Predictions of a model fitted to DFT for possibly hypothetical materials (not calculations):

Q: What does ML-r2SCAN+U+rVV10 shifted to the HSE06 gap give for KCdBr3 (space group C2/m)?
A: The estimated absorption onset energy minus bandgap is 0.146 eV.

Task: estimate the ML-r2SCAN shifted to the HSE06 gap result for triclinic Ba7CaHf4N20Re4 (space group P-1, no. 2).
Answer: estimated absorption onset energy minus bandgap 0.173 eV

Q: What does ML-r2SCAN+U shifted to the HSE06 gap give for V2OF4 (space group C2/c)?
A: The estimated absorption onset energy minus bandgap is 0.047 eV.

Q: What does ML-r2SCAN shifted to the HSE06 gap + spin-orbit coupling give for triclinic AlAs4Ga7P4 (space group P-1, no. 2)?
A: The estimated absorption onset energy minus bandgap is 0.178 eV.